Estimates for ideal, clean interfaces

PtCoO$_{2}$(01$\bar{1}$2) (R$\bar{3}$m)/Co(100) (Fm$\bar{3}$m) junction by ML-r2SCAN+rVV10 -> work of separation 3.2 J m-2
Mo$_{3}$B$_{2}$(110) (P4/mbm)/Ag(110) (Fm$\bar{3}$m) junction by ML-r2SCAN+rVV10 -> work of separation 2.8 J m-2
GaP(100) (F$\bar{4}$3m)/RbF(100) (Fm$\bar{3}$m) junction by ML-r2SCAN+rVV10 -> work of separation 0.6 J m-2
Mg(0001) (P6$_{3}$/mmc)/MoB$_{2}$(10$\bar{1}$4) (R$\bar{3}$m) junction by ML-r2SCAN+rVV10 -> work of separation 2.5 J m-2
Sn(100) (I4$_{1}$/amd)/Fe$_{3}$Al$_{2}$Si$_{4}$(001) (Cmcm) junction by ML-r2SCAN+rVV10 -> work of separation 2.2 J m-2
Cu(100) (Fm$\bar{3}$m)/NbGa$_{3}$(001) (I4/mmm) junction by ML-r2SCAN+rVV10 -> work of separation 2.9 J m-2
MoO$_{2}$(001) (P4$_{2}$/mnm)/V$_{5}$Si$_{3}$(100) (I4/mcm) junction by ML-r2SCAN+rVV10 -> work of separation 4.5 J m-2
TiN(100) (Fm$\bar{3}$m)/B$_{4}$C(010) (Cm) junction by ML-r2SCAN+rVV10 (remark: this method failed a lab check: work of separation) -> work of separation 2.2 J m-2
Fm-3m Na2S(111) on R-3m GaGeTe(0001) by ML-r2SCAN+rVV10 -> work of separation 0.2 J m-2
RbCl(100) (Fm$\bar{3}$m)/ThO$_{2}$(111) (Fm$\bar{3}$m) junction by ML-r2SCAN+rVV10 -> work of separation 0.4 J m-2
SrTl(110) (Pm$\bar{3}$m)/Au(111) (Fm$\bar{3}$m) junction by ML-r2SCAN+rVV10 -> work of separation 2.1 J m-2
P-3m1 SnS2(0001) on F-43m YNiSb(110) by ML-r2SCAN+rVV10 -> work of separation 1.3 J m-2
NbTe$_{4}$(100) (P4/mcc)/Sr$_{2}$NBr(0001) (R$\bar{3}$m) junction by ML-r2SCAN+rVV10 (remark: this method failed a lab check: work of separation) -> work of separation 0.2 J m-2
Pt$_{2}$Si(112) (I4/mmm)/CdGeAs$_{2}$(100) (I$\bar{4}$2d) junction by ML-r2SCAN+rVV10 (remark: this method failed a lab check: work of separation) -> work of separation 1.6 J m-2
NiGe(101) (Pnma)/RbTmO$_{2}$(10$\bar{1}$4) (R$\bar{3}$m) junction by ML-r2SCAN+rVV10 (remark: this method failed a lab check: work of separation) -> work of separation 1.5 J m-2
TiRe(100) (Pm$\bar{3}$m)/Nb$_{4}$O$_{5}$(100) (P4$_{2}$/nmc) junction by ML-r2SCAN+rVV10 -> work of separation 4.5 J m-2
SiTe$_{2}$(10$\bar{1}$0) (P$\bar{3}$m1)/MoB(001) (I4$_{1}$/amd) junction by ML-r2SCAN+rVV10 -> work of separation 1.5 J m-2
Fe$_{3}$Al(100) (Fm$\bar{3}$m)/PdS(001) (P4$_{2}$/m) junction by ML-r2SCAN+rVV10 (remark: this method failed a lab check: work of separation) -> work of separation 3.3 J m-2
V$_{5}$Si$_{3}$(101) (I4/mcm)/CrB$_{4}$(001) (Pnnm) junction by ML-r2SCAN+rVV10 -> work of separation 4.9 J m-2
TiAl(101) coating on Na$_{2}$O(110) (antifluorite type) by ML-r2SCAN+rVV10 (remark: this method failed a lab check: a work of adhesion's change between two substrates) -> work of separation 1.4 J m-2
Sb$_{2}$S$_{3}$(101) (Pnma)/MoO$_{3}$(100) (Pnma) junction by ML-r2SCAN+rVV10 -> work of separation 0.2 J m-2
Fe(110) (Im$\bar{3}$m)/Au(100) (Fm$\bar{3}$m) junction by ML-r2SCAN+rVV10 -> work of separation 3.6 J m-2
Im-3m Cs(110) on P63/mmc Hf2S(10-12) by ML-r2SCAN+rVV10 -> work of separation 0.7 J m-2
LuS(100) (Fm$\bar{3}$m)/NbO(100) (Pm$\bar{3}$m) junction by ML-r2SCAN+rVV10 -> work of separation 1.8 J m-2